Estimates, from a fitted model

# ML-estimated enthalpy of formation [eV per atom]; ML-estimated volume per atom [Å³]
URbS3 -1.66 27.4
CoPa2O6 (Pbcn) -3.25 12.84
Li6UCl2O5 -2.53 13.17
Cs2NaPuF6 -3.49 19.16
ThSn -0.70 30.4
Th4In3 -0.41 29.7
TiTh2 -0.10 27.3
ThGe3 -0.53 20.8
ThCe5 -0.06 33.0
Pr4U6Ag6Se4O23 -2.67 15.77
MgU 0.07 24.5
Y2.9Th0.1Fe5O12 -2.60 11.90
UAs2I2O13 -1.44 15.53
USi4 -0.32 17.04
NpSe4 -0.87 25.8
GaNi2U2 -0.33 17.59
PaB4 -0.69 10.00
U2O3 (uranium sesquioxide) -3.39 14.75
AcOF (actinium oxyfluoride) -4.19 17.50
NiTh3 -0.26 27.3
BaTh2Ta2O10 -3.61 14.38
Np2O3 -3.44 14.80